Machine-learning estimates, not calculations

Cu on Ca's site next to Te on F's site in CaF2 (space group Fm-3m) was studied in ML-predicted HSE06 hybrid DFT, where its complex binding energy for (Cu_{Ca}-Te_{F})²⁻ formed from Cu_{Ca}⁻ + Te_{F}⁻ (energy cost of separating the pair) equals 1.25 eV.

Within estimated HSE06 hybrid DFT, Pd on Si's site next to interstitial Li in 4H-SiC (space group P63mc) is found to have a complex binding energy for (Pd_{Si}-Liᵢ)⁻ formed from Pd_{Si}²⁻ + Liᵢ⁺ (energy cost of separating the pair) of 1.68 eV.